Machine-learning estimates for materials that may not exist

We ran ML-r²SCAN+rVV10 on non-crystalline Al–La–Hf–O–N (30.9 at.% Al, 11.9 at.% La, 4.8 at.% Hf, 10 at.% O and 42.5 at.% N) (remark: a learned potential made the glass) and found that its density is 5.00 g/cm³.

We ran ML-r²SCAN+rVV10 on non-crystalline Si–Nb–O–N (34 at.% Si, 2.6 at.% Nb, 41.2 at.% O and 22.2 at.% N) (remark: a learned potential made the glass) and found that its density is 2.81 g/cm³.